Surrogate-model predictions

## cubic Pb (100) with a tetragonal TaO2 (110) overlayer
estimated r²SCAN+rVV10 results
W_sep: 0.7 J m-2

## orthorhombic TiSi (110) with a cubic Cu (111) overlayer
estimated r²SCAN+rVV10 results
W_sep: 2.7 J m-2

## tetragonal HfH2 (101) with a cubic YAg (110) overlayer
estimated r²SCAN+rVV10 results
W_sep: 2 J m-2

## cubic Ca3SnO (110) with a hexagonal LaZn5 (0001) overlayer
estimated r²SCAN+rVV10 results
remark: this method failed a lab check: work of separation
W_sep: 1.6 J m-2

## α-silicon nitride-structured Si3N4 (10−10) with an Ir (001) overlayer
estimated r²SCAN+rVV10 results
remark: this method failed its lab check
W_sep: 3.2 J m-2

## cubic CsBr (110) with a trigonal Ta2N (11-2-1) overlayer
estimated r²SCAN+rVV10 results
remark: this method failed a lab check: work of separation
W_sep: 0.5 J m-2

## orthorhombic RuSb2 (110) with a cubic ZrO2 (111) overlayer
estimated r²SCAN+rVV10 results
W_sep: 0.5 J m-2

## cubic AcH2 (111) with a tetragonal CuAu (001) overlayer
estimated r²SCAN+rVV10 results
W_sep: 2.2 J m-2